Note: every value here is a machine-learned estimate of the named method's result; none was calculated or measured. Some random noise has been added.

Within surrogate r²SCAN+rVV10, the relaxed interfacial work of separation for La2O3(0001) coated with La(001), with 5.2 atoms of nitrogen per square nanometre at the boundary (remark: this method failed a lab check: a work of adhesion's change between two substrates) comes to 1.1 J m-2.
Note on the SbCV cluster in Ge: total association energy (energy released when the vacancy and all dopants come together, all species neutral) with surrogate HSE06 is about 1.84 eV.
In the surrogate HSE06 description of a pair made of vanadium in an interstitial position and a substitutional titanium impurity at the gallium site in monoclinic Ga2O3, the binding energy of the complex for neutral pair from neutral constituents (energy released on pairing) is about 0.3 eV.
Surrogate r²SCAN+rVV10 puts the interfacial work of separation (both surfaces relaxed, impurity retained by the one that binds it more strongly) for the CuPd(110)/PtCoO2(01-12) interface with 3.9e14 carbon atoms per square centimetre (remark: this method has passed no lab check, and failed one on pairs that react) at 2.2 J m-2.
Surrogate r²SCAN relaxed work of separation (impurity left on the energetically preferred surface) for the Cd(0001)/B-ended AlB2(0001) interface after the addition of silicon at a coverage of 1 ML (remark: not checked against measurements): 0.6 J m-2.
When the V3Pd (relaxed from COD 1523039)/Si(111) interface with gallium at a site normally held by Si (remark: an idealized interface) is treated with surrogate r²SCAN, the dopant segregation energy (best interface site relative to the semiconductor interior, negative if the interface is preferred) is -0.8 eV.
For interstitial Cl next to interstitial Na in zinc-blende InP (F-43m), the binding energy (positive if they attract) (between neutral defects) expected from surrogate HSE06 is 1.0 eV.
Note on a Mnᵢ-Sn_Ge pair in zinc blende SiGe (ordered arrangement of the alloy atoms): Eb (neutral defects, energy released on pairing) with surrogate HSE06 is about 0.2 eV.
